# Learned estimates of DFT results for known or invented materials (not calculations)

Calculations on RhPd2Zn (space group Fm-3m) with ML-DFT-r2SCAN yield a vibrational Helmholtz energy A_vib at 50 K of 26.8 meV per atom. Calculations on Sr3RhC3N3 (space group P63/m, No. 176) with ML-DFT-r2SCAN yield a vibrational Helmholtz energy A_vib at 50 K of 76.3 meV per atom. With ML-DFT-r2SCAN, we obtain for BaPdSi3 (space group I4mm) a vibrational Helmholtz energy A_vib at 50 K of 33.8 meV per atom. Calculations on PaMnSi2O8 (space group I-4m2, No. 119) with ML-r2SCAN+U yield a vibrational Helmholtz energy A_vib at 50 K of 82.1 meV per atom. Calculations on K2DyO3H (space group Pnma, No. 62) with ML-DFT-r2SCAN yield a vibrational Helmholtz energy A_vib at 50 K of 80.6 meV per atom. With ML-DFT-r2SCAN, we obtain for ZnAg2GeTe2Se2 (space group Fmm2, No. 42) a vibrational Helmholtz energy A_vib at 50 K of 20.5 meV per atom. Calculations on VSe4 (space group C2/c) with ML-r2SCAN+rVV10 yield a vibrational Helmholtz energy A_vib at 50 K of 30.5 meV per atom. Calculations on AgYSeS (space group I212121) with ML-r2SCAN+rVV10 yield a vibrational Helmholtz energy A_vib at 50 K of 25.1 meV per atom. With ML-DFT-r2SCAN, we obtain for Si2MgO4 (space group I41/a, No. 88) a vibrational Helmholtz energy A_vib at 50 K of 90.1 meV per atom. Calculations on Li4H12IrPdO12 (space group R3, No. 146) with ML-r2SCAN+rVV10 yield a vibrational Helmholtz energy A_vib at 50 K of 165.9 meV per atom. With ML-DFT-r2SCAN, we obtain for Sr3Li2Fe2O5Se2 (space group I4/mmm) a vibrational Helmholtz energy A_vib at 50 K of 48.9 meV per atom. Calculations on CsGe3O2 (space group P-3m1, No. 164) with ML-DFT-r2SCAN yield a vibrational Helmholtz energy A_vib at 50 K of 43.3 meV per atom.